Estimated by a model fitted to DFT

Crystal  Method  Remark  Work of separation W_sep [J m⁻²]
L10 NbIr(100) on an orthorhombic thallium iodide (010) substrate  ML-estimated r2SCAN+rVV10  this method failed a lab check: work of separation  1.31
nickel(111)/iridium monosilicide (011) stack  ML-estimated r2SCAN+rVV10  this method has passed no lab check, and failed one on pairs that react  3.75